These calculated values have been blurred a little, so none is exact

Formula	Symmetry	Case	Theory	Remark	Result
hexagonal GaN	-	P_N–V_Ga pair	approximate HSE06	P_N–v_Ga(0) can rearrange into a lower defect; P_N–v_Ga can rearrange into a lower defect	pairing energy (P_N[0] + V_Ga[0] -> (P_N-V_Ga)[0], positive if bound) 1.99 eV
wurtzite BeO	P63mc	F on O's site next to a vacancy of O	approximate HSE06	F_O–v_O(-2) has rearranged away from the named sites	(1-/2-) double acceptor level above the valence band 8.01 eV
baddeleyite (ZrO2)	-	C_O–F_i pair	approximate HSE06	C_O–F_i(+3) can rearrange into a lower defect; C_O–F_i(+2) can rearrange into a lower defect; C_O–F_i can rearrange into a lower defect	(3+/2+) triple donor level above the valence band 2.81 eV
theta-Al2O3	-	Mg_Al–N_O pair	approximate HSE06	-	(2+/1+) double donor level above the valence band 0.57 eV
Si-I	-	C_Si–Li_i pair	approximate HSE06	-	pairing energy (C_Si[0] + Li_i[1+] -> (C_Si-Li_i)[1+], positive if bound) 0.02 eV
Hf1 O4 Zr1	Pc	C_O–W_Hf pair, ordered alloy structure	approximate HSE06	some electrons of C_O–W_Hf(-4) may be the host's own; some electrons of C_O–W_Hf(-5) may be the host's own	(4-/5-) transition level below the conduction band 0.43 eV
monoclinic HfO2	-	Ba_Hf–S_O pair	approximate HSE06	Ba_Hf–S_O(+4) may not be converged; the host may rearrange around Ba_Hf(0)	pairing energy (Ba_Hf[0] + S_O[4+] -> (Ba_Hf-S_O)[4+], positive if bound) 4.17 eV
C	Fd-3m	As_C–O_C pair	approximate HSE06	As_C–O_C(0) has rearranged away from the named sites	pairing energy (As_C[1+] + O_C[1-] -> (As_C-O_C)[0], positive if bound) 3.5 eV
tetragonal SrTiO3	I4/mcm	Al_Ti–Na_Sr pair	approximate HSE06	sensitive to the host's soft mode; the perfect host can distort, which the reference lacks	pairing energy (Al_Ti[1-] + Na_Sr[1-] -> (Al_Ti-Na_Sr)[2-], positive if bound) -0.26 eV
β-Ga2O3	-	Hf_Ga–V_Ga pair	approximate HSE06	Hf_Ga–v_Ga can rearrange into a lower defect; v_Ga can rearrange into a lower defect	pairing energy (neutral pair from neutral constituents, positive if bound) 4.23 eV
B4 ZnO	-	Cl_O–V_O pair	approximate HSE06	-	(3+/1+) transition level above the valence band 1.43 eV
β-Si3N4	-	C_N–Ti_Si pair	approximate HSE06	-	(1-/2-) double acceptor level below the conduction band 1.02 eV